Machine-learning estimates for materials that may not exist:

ML-r²SCAN+U gives BaMn3(As2O7)2 (P21/c) (at 300 K) a lattice thermal diffusivity of 0.84 mm²/s.